Machine-learning estimates for real and hypothetical materials (not first-principles results):

With ML-DD-r2SCANH with spin-orbit coupling, we obtain for CsCuSe (P6<sub>3</sub>/mmc, hexagonal) an estimated energy band gap of 1.48 eV.
With ML-HSE06 hybrid DFT, we obtain for Rh<sub>2</sub>Ga<sub>2</sub>Si (P-3m1, trigonal) an estimated energy band gap of 0.00 eV.
Calculations on KCrAs<sub>2</sub>OSe<sub>6</sub> (C2, monoclinic) with ML-HSE06 hybrid DFT yield an estimated energy band gap of 2.03 eV.
Calculations on Cs2Li3ScTiTe6 (C222) with ML-HSE06 hybrid DFT yield an estimated energy band gap of 1.69 eV.
Calculations on Ag2AlAsSe4 (I-4) with ML-HSE06 hybrid DFT yield an estimated energy band gap of 1.48 eV.
Calculations on SrGeU<sub>2</sub>O<sub>8</sub> (P2/m, monoclinic) with ML-HSE06 hybrid DFT yield an estimated energy band gap of 3.11 eV.
Calculations on Pd<sub>6</sub>Ge<sub>2</sub>P (P-62m, hexagonal) with ML-HSE06 hybrid DFT yield an estimated energy band gap of 0.00 eV.
Calculations on La<sub>2</sub>CoPdN (P4/mmm, tetragonal) with ML-HSE06 hybrid DFT yield an estimated energy band gap of 0.00 eV.
With ML-HSE06 hybrid DFT, we obtain for CaIn<sub>2</sub>Se<sub>4</sub> (R-3m, rhombohedral) an estimated energy band gap of 1.02 eV.
Calculations on Rb<sub>2</sub>PdSe<sub>3</sub> (R-3m, rhombohedral) with ML-HSE06 hybrid DFT yield an estimated energy band gap of 1.19 eV.
Calculations on KTl(SeO<sub>4</sub>)<sub>2</sub> (P2<sub>1</sub>, monoclinic) with ML-HSE06 hybrid DFT yield an estimated energy band gap of 3.50 eV.
Calculations on HgCdBe<sub>2</sub>Te<sub>4</sub> (I-4, tetragonal) with ML-DD-RSH-CAM yield an estimated energy band gap of 2.18 eV.